Estimates for ideal, clean interfaces

Cu(001) on a LaPO$_{4}$(010) substrate by surrogate r2SCAN+rVV10 (remark: this method failed a lab check: a work of adhesion's change between two substrates) => work of separation 0.67 J/m²
SrMg(111)/HfTe$_{3}$(001) by surrogate r2SCAN+rVV10 => work of separation 1.35 J/m²
WB(001)/Ti$_{5}$Se$_{4}$(110) by surrogate r2SCAN+rVV10 => work of separation 1.66 J/m²
I41/amd YSi2(001) on Fd-3m ZrMo2(100) by surrogate r2SCAN+rVV10 => work of separation 4.45 J/m²
Nb$_{2}$AlC(0001)/Co$_{2}$Al$_{9}$(101) by surrogate r2SCAN+rVV10 => work of separation 4.36 J/m²
WTe$_{2}$(001)/MgCl$_{2}$(0001) by surrogate r2SCAN+rVV10 (remark: this method failed a lab check: work of separation) => work of separation 0.2 J/m²
P-3m1 Ta2C(10-10) on R-3m RbLuSe2(10-14) by surrogate r2SCAN+rVV10 (remark: this method failed a lab check: work of separation) => work of separation 1.35 J/m²
Zr(0001) on a TiSi(210) substrate by surrogate r2SCAN+rVV10 (remark: this method has passed no lab check, and failed one on pairs that react) => work of separation 3.42 J/m²
Cu$_{2}$CdGeS$_{4}$(010)/hexagonal ZnS(10-10) by surrogate r2SCAN+rVV10 => work of separation 0.56 J/m²
Fm-3m KBr(100) on Pnma TlF3(010) by surrogate r2SCAN+rVV10 => work of separation 0.48 J/m²
La$_{2}$BiO$_{2}$(101)/LiBr(100) by surrogate r2SCAN+rVV10 (remark: this method failed a lab check: work of separation) => work of separation 0.69 J/m²
LaNi$_{2}$(111)/PtIn$_{2}$(110) by surrogate r2SCAN+rVV10 => work of separation 2.31 J/m²
Cu$_{2}$CdSnTe$_{4}$(001)/CaHI(001) by surrogate r2SCAN+rVV10 => work of separation 0.16 J/m²
YGe(001)/NdHg(110) by surrogate r2SCAN+rVV10 => work of separation 1.76 J/m²
ZrRh$_{3}$(110)/Ge$_{2}$As$_{2}$Te$_{5}$(0001) by surrogate r2SCAN+rVV10 (remark: this method failed a lab check: work of separation) => work of separation 2.4 J/m²
Ce(111) on a NbSi$_{2}$(0001) substrate by surrogate r2SCAN+rVV10 (remark: this method has passed no lab check, and failed one on pairs that react) => work of separation 3.1 J/m²
R-3m SrCN2(01-12) on Fm-3m BaF2(110) by surrogate r2SCAN+rVV10 => work of separation 0.58 J/m²
TbMg(111)/NaN$_{3}$(01-12) by surrogate r2SCAN+rVV10 (remark: this method failed a lab check: work of separation) => work of separation 1.2 J/m²
monoclinic MoO$_{2}$(010)/PtCoO$_{2}$(0001) by surrogate r2SCAN+rVV10 => work of separation 3.69 J/m²
Ag(110)/MoP(0001) by surrogate r2SCAN+rVV10 => work of separation 2.85 J/m²
TiN(001) on VSi2(11−21) (C40 structure) by surrogate r2SCAN+rVV10 (remark: this method has passed no lab check, and failed one on pairs that react) => work of separation 1.95 J/m²
ZrRh$_{3}$(110)/YCrO$_{3}$(001) by surrogate r2SCAN+rVV10 (remark: this method failed a lab check: work of separation) => work of separation 2.64 J/m²
Ti$_{3}$AlC(100)/CdGeAs$_{2}$(100) by surrogate r2SCAN+rVV10 (remark: this method failed a lab check: work of separation) => work of separation 3.03 J/m²
LaCu$_{2}$(0001)/cubic ZnS(111)A by surrogate r2SCAN+rVV10 (remark: this method failed a lab check: work of separation) => work of separation 1.52 J/m²